Estimated by a model fitted to DFT

| Crystal | Method | Remark | Result |
|---|---|---|---|
| cubic V₃Ge(100) with a hexagonal vanadium diboride (101̄2) overlayer | surrogate r²SCAN+rVV10 | - | work of interfacial separation 4.28 J/m2 |
| tetragonal yttrium disilicide (103) with a trigonal Sb₂Te(0001) overlayer | surrogate r²SCAN+rVV10 | - | work of interfacial separation 0.6 J/m2 |
| aluminum(111)/YLF(112) interface | surrogate r²SCAN+rVV10 | this method failed a lab check: a work of adhesion's change between two substrates | work of separation (WoS) 0.37 J/m2 |
| defect chalcopyrite zinc aluminum selenide (100) with a cubic scandium arsenide (100) overlayer | surrogate r²SCAN+rVV10 | this method failed a lab check: work of separation | work of interfacial separation 0.31 J/m2 |
| P63mc GaN(10-10) on Fm-3m KF(100) | surrogate r²SCAN+rVV10 | - | work of interfacial separation 0.59 J/m2 |
| trigonal CaCd₂P₂(0001) with a MgCu2-type YNi₂(100) overlayer | surrogate r²SCAN+rVV10 | this method failed a lab check: work of separation | work of interfacial separation 2.06 J/m2 |
| tetragonal AlGaAs₂(100) [zincblende (110)] with a ferroelectric orthorhombic hafnium oxide (110) overlayer | surrogate r²SCAN+rVV10 | - | work of interfacial separation 1.32 J/m2 |
| cubic boron arsenide (111)B with a hexagonal Hf₃Al₃C₅(0001) overlayer | surrogate r²SCAN+rVV10 | this method failed a lab check: work of separation | work of interfacial separation 3.04 J/m2 |
| orthorhombic Pb₂OClF(010) with an orthorhombic palladium diselenide (001) overlayer | surrogate r²SCAN+rVV10 | - | work of interfacial separation 0.32 J/m2 |
| R-3m Ti5Al2C3(0001) on Fm-3m Th(111) | surrogate r²SCAN+rVV10 | - | work of interfacial separation 2.93 J/m2 |
| cubic gallium nitride (110) with a tetragonal tungsten disilicide (001) overlayer | surrogate r²SCAN+rVV10 | this method failed a lab check: work of separation | work of interfacial separation 3.17 J/m2 |
| cubic ceria(111) with a MAX-phase Ti₂GaN(0001) overlayer | surrogate r²SCAN+rVV10 | this method failed a lab check: work of separation | work of interfacial separation 3.76 J/m2 |